Estimates, from a fitted model

For each compound: ML-estimated bulk modulus B [GPa]; ML-estimated hardness [GPa]
LaAl3O6: 150 11.3
ZnNiPF: 110 4.74
NdCo4Si12: 150 11.3
MnCrH2Se5: 27 1.84
NaCd0.22Sn1.78O4 (space group Pnma): 140 6.5
Ta0.14V0.86B: 260 25.8
KFeSiH9O8: 39 1.90
ReSbBr7: 12 0.80
EuMgPt3: 130 4.53
As2Pt3O8: 57 6.3
SrZnSbF: 52 2.77
Bi0.8Al1.2O3: 120 8.6
Ag0.78DyZn1.22: 72 2.75
TaC0.833O0.147 (space group Fm-3m): 330 21.2
LuInAg2: 90 1.84
Na3LiW2O6: 100 6.5
Ba(P3)Cl: 32 2.61
Ba2Ni3Se6O18: 49 3.47
Ag2SnTe3: 36 1.15
Na(RhSb3)4: 90 4.84
CrPd3: 170 2.21
RbHg: 9 0.434
Na3RuO3: 50 3.96
V0.95Co0.05B2: 260 25.6
LaSe0.2S0.8: 90 2.60
CuSn2As3: 63 3.63
Ta5Nb3Cr6Ag2O30: 180 11.9
yttrium difluoride: 80 4.96
Mg2H6Mn: 66 3.95
ZnS0.98O0.02: 78 2.20
ZrZn2O4: 160 8.6
CaC1.14Si0.86O5: 100 5.4